Within ML-DFT (r2SCAN), the Nb₃Ir/In₂AsP(110) interface is found to have an interface energy of 0.71 J/m².
Within ML-DFT (r2SCAN), the Ta₃B₄/4H-SiC(0001) interface is found to have an interface energy of 2.19 J/m².
the PdIn/Ge(110) interface was studied in ML-DFT (r2SCAN), where its interface energy equals 0.71 J/m².
Within ML-DFT (r2SCAN), the V₃Pd/4H-SiC(0001̄) interface is found to have an interface energy of 1.43 J/m².
Within ML-DFT (r2SCAN), the PtGa₂/BAs(001) interface is found to have an interface energy of 0.82 J/m².
Within ML-DFT (r2SCAN), the Y₅Ge₃/ZnSe(110) interface is found to have an interface energy of -1.45 J/m².
Within ML-DFT (r2SCAN), the Ni₃Si/H-terminated diamond(111) interface is found to have an interface energy of 0.99 J/m².
Pt2Sn3 on Si(001) was studied in ML-DFT (r2SCAN), where its interface energy equals 0.52 J/m².